Calculated results with some random noise added

approximate HSE06 gives the F_O-La_Hf pair in baddeleyite-type HfO2 a transition level below conduction band (0/-2) of 0.02 eV.

approximate HSE06 predicts that the N_Si substitutional defect and a single Zn atom replacing Si on neighbouring sites in silicon has a reaction energy gain for N_Si(0) + Zn_Si(-1) → N_Si–Zn_Si(-1) of 1.96 eV.

approximate HSE06 gives the Y-on-Al substitution and the Si-on-Al substitution on neighbouring sites in wurtzite AlN a binding energy with pair and constituents neutral of 0.23 eV.

approximate HSE06 predicts that a missing aluminum atom beside silicon in place of one aluminum atom in α-Al2O3 (remark: Si_Al–v_Al can rearrange into a lower defect; v_Al can rearrange into a lower defect) has an energy released by the reaction Si_Al(+1) + v_Al(-3) → Si_Al–v_Al(-2) of 1.56 eV.

approximate HSE06 predicts that the nearest-neighbour configuration of S substituting for C and N at a site normally held by C in 4H-SiC has a binding energy of the complex formed via N_C(+1) + S_C(0) → N_C–S_C(+1) of 0.34 eV.

approximate HSE06 gives substitutional nitrogen on the oxygen sublattice next to a vacant indium site in InGaZnO4 (P2/m) (an ordered alloy) (remark: N_O–v_In(+4) may not be converged; N_O–v_In(+2) may not be converged) a transition level above valence band (+4/+2) of 0.91 eV.

approximate HSE06 gives the Ca_Zr-Sc_Zr complex in monoclinic ZrO2 (P21/c) (remark: the host may rearrange around Ca_Zr–Sc_Zr(0); the host may rearrange around Ca_Zr(0)) a binding energy (positive if they attract) (between neutral defects) of 0.33 eV.